Neural-network predictions for materials that may not exist (not first-principles results):

Compound, Space group, Case, Functional, Remark, Result
Sb3Te3AsS3, Cc, "(010) surface plane, from the bulk band edges", ML-r2SCAN+rVV10, -, ionization energy 5.27 eV
Cu9Sc2U, R-3m, (11-26) surface plane, ML-DFT-r2SCAN, -, work function 3.77 eV
Pt3Co3Fe2, Pmmm, -, ML-DFT-r2SCAN, -, Drude plasma energy ħΩ_p 5.66 eV
CuYSrSe3, Cmcm, -, ML-r2SCAN and r2SCAN+rVV10, -, static relative permittivity 14.6
La2P2S, C2/c, at 300 K, ML-DFT-r2SCAN, -, κ_lat without phonon-isotope scattering 4.0 W m-1 K-1
Sb, R-3m, isolated Co solute atom, ML-r2SCAN+rVV10, -, enthalpy of solution from the pure element 1.56 eV
Ga2Mn2Ge, P-3m1, (0001) surface plane, ML-DFT-r2SCAN, -, work function 4.43 eV
SnHgMgS4, Imma, -, ML-DFT-r2SCAN, -, mh* 0.89 m_e
a-Si0.58La0.42O1.79, -, -, ML-DFT-r2SCAN, a learned potential made the glass, formation energy E_f -3.29 eV/atom
In3Ba3N5, C2/c, "(100) surface plane, from the bulk band edges", ML-DFT-HSE06, -, ionization energy 2.96 eV
Zr7Si2P2Se2S6, P-4m2, -, ML-DFT (LDA), -, enthalpy of formation -1.54 eV/atom
a-Si0.11As0.16B0.16Te0.57, -, -, ML-r2SCAN+rVV10, a learned potential made the glass, Young's modulus E 21.0 GPa
ScTl2F5, C2/c, "(210) surface plane, from the bulk band edges", ML-DFT-HSE06, -, ionization energy 7.11 eV
Pt2YGe, Pnma, -, ML-DFT-r2SCAN, -, Drude plasma energy ħΩ_p 2.71 eV
amorphous Si49Ba47Hf4 oxide, -, -, ML-DFT-r2SCAN, a learned potential made the glass, static k value 10.7
BiPt8Ca3, R3m, -, ML-DFT-r2SCAN, -, predicted electronic band gap 0.00 eV
TiAgPS5, C2/m, -, ML-r2SCAN+rVV10, -, mh* 1.51 m_e
Ti4LaSr3O12, P6_3/mmc, -, ML-DFT-r2SCAN, -, incompressibility 178 GPa
Ti4Ta2SrB6, C2/m, -, ML-DFT-r2SCAN, -, Drude plasma energy ħΩ_p 2.95 eV
KSn2P3O12, R-3c, -, ML-DFT-r2SCAN, -, me* 0.47 m_e
InAlP2(001) covered by LaPd5, -, -, ML-DFT-r2SCAN, -, interface energy per unit area -0.36 J/m^2
Mg2SrSb2, P-3m1, "point defect Sr_{i}, in the growth that favours it most", ML-r2SCAN+rVV10 with HSE06 band edges, further charges may be stable, energy of defect formation with the Fermi level at the gap centre 1.27 eV
Rh2BiTe3, Pm, -, ML-DFT-r2SCAN, -, enthalpy of formation -0.44 eV/atom
Mo(100)–single-layer WS2 interface, -, -, ML-r2SCAN+rVV10, -, ideal work of separation (unrelaxed) 1.90 J/m^2